# Estimates from a network trained on simulations for real and hypothetical materials

Task: estimate the ML-r²SCAN+rVV10 result for a P6/mmm MgB₂(101̄1)/I4₁/a CaMoO₄(101) stack (remark: this method failed a lab check).
Answer: interface separation energy 1.08 J m⁻²

Task: estimate the ML-r²SCAN+rVV10 result for a Pm3̄n V₃Ge(100)/I4/m Hf₅Te₄(110) stack (remark: this method failed a lab check).
Answer: interface separation energy 2.12 J m⁻²